Estimates from a network trained on simulations for real and hypothetical materials (not calculations).

ML-r2SCAN+rVV10 run on amorphous Si0.3Te0.08S0.62 (remark: a learned potential made the glass) finished: Young's modulus = 12.0 GPa
ML-r2SCAN+rVV10 run on amorphous Ti47Hf46Mg7 oxide (remark: a learned potential made the glass) finished: Young's modulus = 135 GPa
ML-r2SCAN+rVV10 run on amorphous Sn0.45In0.44Ga0.11O1.72 (remark: a learned potential made the glass) finished: Young's modulus = 119 GPa
ML-DFT-r2SCAN run on amorphous Ni0.6Mo0.32Cu0.08 (remark: a learned potential made the glass; the modulus is about 15% above a fully relaxed glass's) finished: Young's modulus = 149 GPa
ML-r2SCAN+rVV10 run on amorphous Al0.63Ti0.32Si0.05O1.685 (remark: a learned potential made the glass) finished: Young's modulus = 143 GPa
ML-r2SCAN+rVV10 run on amorphous In0.52Zn0.25Sn0.23O1.49 (remark: a learned potential made the glass) finished: Young's modulus = 110 GPa
ML-r2SCAN+rVV10 run on amorphous Te0.39Zr0.29Zn0.26Hf0.06O1.74 (remark: a learned potential made the glass) finished: Young's modulus = 73 GPa
ML-DFT-r2SCAN run on amorphous Fe0.74Ta0.11B0.15 (remark: a learned potential made the glass; the modulus is about 15% above a fully relaxed glass's) finished: Young's modulus = 164 GPa
ML-r2SCAN+rVV10 run on amorphous Zn88Ni12 oxynitride with 59% N (remark: a learned potential made the glass) finished: Young's modulus = 90 GPa
ML-r2SCAN+rVV10 run on amorphous YAlOxNy (Y:Al = 86:14, O:N = 92:8) (remark: a learned potential made the glass) finished: Young's modulus = 112 GPa
ML-r2SCAN+rVV10 run on amorphous In0.68Sn0.26Mg0.06O1.6 (remark: a learned potential made the glass) finished: Young's modulus = 114 GPa
ML-r2SCAN+rVV10 run on amorphous Si0.54Al0.4Ti0.06O1.8 (remark: a learned potential made the glass) finished: Young's modulus = 85 GPa